Please note that all values here are machine-learned estimates of the indicated method's results, not actual calculations or measurements. Some random noise has been added.

Entry for the Li(110)/Si3N4(0001) (α-silicon nitride type) interface after the addition of 1.3e15 atoms/cm² of N (remark: not checked against measurements): surrogate r²SCAN film-substrate work of separation (including relaxation, with the impurity remaining on the surface where it is more stable) = 0.67 J/m².
With the surrogate r2SCAN+rVV10 functional, the work of adhesion (energy per area to part the interface into relaxed surfaces, leaving the impurity where the energy is lower) for Ru(0001) on zircon-type YVO4(110) with 7.4e14 C atoms per square centimetre where the two meet (remark: this method failed a lab check: a work of adhesion's change between two substrates) works out to 1.1 J/m².
System: the Mo(110)-on-B-type pentoxide-type Nb2O5(111) interface carrying O at an areal density of 3.0 nm^-2 (remark: not checked against measurements); functional: surrogate r²SCAN; relaxed adhesion energy (work per area to split the interface, minimized over which surface keeps the impurity): about 1.0 J/m².
Result for SrO-ended cubic perovskite-type SrTiO3(001) coated with Co(0001), with an amount of Ti equivalent to 0.20 ML at the boundary (remark: not checked against measurements), surrogate r²SCAN level, relaxed work of separation (cost per unit area of detaching the film, with the impurity on the more favourable face): 1.6 J/m².
With the surrogate r²SCAN functional, the separation energy per unit area (after relaxation, impurity kept on the side that minimizes the energy) for In(101)/B-type pentoxide-type Ta2O5(111) with F at 1.00 monolayer coverage between film and substrate (remark: not checked against measurements) works out to 0.95 J/m².
The work of separation (relaxed separated slabs minus the joined interface, per unit area, with the impurity on its preferred side) obtained with surrogate r²SCAN for the Sn(100)/zircon-type ZrSiO4(100) junction incorporating F at an areal density of 12.6 nm^-2 (remark: not checked against measurements) is about 0.8 J/m².
